Approximate values: calculated results with some random noise added.

The short answer is that the approximate r2SCAN (VASP, on a learned potential's structure, coarse mesh) GB segregation energy E_seg per defect for a (10-13) grain boundary in Ru with interstitial C at site 1 is about -1.28 eV.
Applied to 1L-W0.75Mo0.25Te2/1L-MoS2, approximate r2SCAN+rVV10 with HSE06 band edges gives the conduction band discontinuity ΔEc (positive if higher in Mo0.25W0.75Te2) as about 0.33 eV.
If you need the E_seg (relative to bulk Si0.5Ge0.5) for interstitial oxygen at the interface of Si0.5Ge0.5 grown on (001)-oriented germanium (sheet concentration of 0.78×10¹⁴ atoms/cm²) (remark: the alloy is an ordered stand-in), approximate DFT (r2SCAN) gives about -0.04 eV.
For reference, the approximate hybrid DFT (HSE06) energy of partitioning from GaN into In0.25Ga0.75N for the In0.25Ga0.75N/GaN(0001) heterojunction with an interfacial C_N defect (sheet concentration of 2.85×10¹⁴ atoms/cm²) is about -0.19 eV.
Next is Ni(i) diffusion in orthorhombic disilicon dinitride oxide (q = 0), where approximate DFT (r2SCAN) puts the energy barrier for migration along [0 0 1] at about 0.4 eV.
What does approximate hybrid DFT (HSE06) give for the valence band discontinuity ΔEv (positive if higher in Si0.75Ge0.25) of the Si0.75Ge0.25-on-Si(001) heterojunction (remark: the alloy is an ordered stand-in)? 0.19 eV.
Checked the approximate r2SCAN+rVV10 with HSE06 band edges valence band discontinuity ΔEv (positive if higher in ZnAs2) for P21/c ZnAs2(100) on R-3 BiI3(01-12) and got about 1.66 eV.
Using approximate DFT (r2SCAN), we find that the interface segregation energy E_seg with respect to bulk Si for B substituting for Ge or Si at the Si0.5Ge0.5/Si(110) heterointerface (sheet concentration of 1.19×10¹⁴ atoms/cm²) (remark: the alloy is an ordered stand-in) is -0.22 eV.
Q: What is the approximate hybrid DFT (HSE06) binding energy (neutral pair from neutral constituents, positive = bound) for a niobium-for-titanium substitution complexed with a magnesium-for-titanium substitution in rutile titanium(IV) oxide (remark: sensitive to the host's soft mode)? A: about 2.43 eV.
Next is a nitrogen-site vacancy complexed with a carbon-for-boron substitution in h-boron nitride (P6_3/mmc) (remark: C_B–v_N can rearrange into a lower defect), where approximate hybrid DFT (HSE06) puts the binding energy (EF = Ev + Eg/2, positive = bound) at about 0.8 eV.
The E_rel (lowest found at r = 4.91 Å, q = +2, zero at the nearest pair) obtained with approximate DFT (r2SCAN) for a niobium-for-zirconium substitution complexed with a fluorine-for-oxygen substitution in monoclinic zirconium(IV) oxide is -0.27 eV.
In the case of H(i) diffusion in hexagonal boron nitride (q = +1), the migration energy for two-dimensional diffusion in the (0 0 1) plane from approximate DFT (r2SCAN) is 0.42 eV.
For Co(i) diffusion in monoclinic hafnium(IV) oxide (q = 0, unpaired electrons: 1), approximate hybrid DFT (HSE06) gives the migration energy for two-dimensional diffusion in the (1 0 0) plane as 2.31 eV.
